* Y$_6$Nb$_2$In$_7$O$_7$ (No. 143): ML-DFT-PBEsol bulk elastic modulus 84 GPa
* SrAs$_2$O$_6$ (No. 15): ML-DFT (r2SCAN) bulk elastic modulus 69 GPa
* TeS (P212121): ML-r2SCAN+rVV10 bulk elastic modulus 13.2 GPa
* Sr$_6$Mn$_3$FeBi$_2$O$_{18}$ (No. 8): ML-DFT (r2SCAN) bulk elastic modulus 142 GPa
* SI$_2$ (sulfur diiodide) (No. 147): ML-r2SCAN+D4 bulk elastic modulus 10.0 GPa
* Gd$_2$NbNF$_2$ (No. 12): ML-r2SCAN+rVV10 bulk elastic modulus 106 GPa
* YNi$_6$Ag$_3$Sn$_3$ (No. 13): ML-DFT (r2SCAN) bulk elastic modulus 127 GPa
* UCo$_3$Be$_2$ (No. 191): ML-DFT (r2SCAN) bulk elastic modulus 162 GPa
* FeBe$_4$Ga (No. 216): ML-DFT (LDA) bulk elastic modulus 165 GPa
* Tl$_2$PdBr$_3$F (No. 38): ML-r2SCAN+rVV10 bulk elastic modulus 21.1 GPa
* Ti4RuGe (I422): ML-DFT (r2SCAN) bulk elastic modulus 152 GPa
* MgAgPt$_2$Zn$_2$ (No. 164): ML-DFT (r2SCAN) bulk elastic modulus 139 GPa